Surrogate-model predictions

[surrogate HSE06] BN (F-43m), W on B's site next to interstitial H (remark: shallow levels aren't counted): (2+/1+) defect level below the bottom of the conduction band = 3.22 eV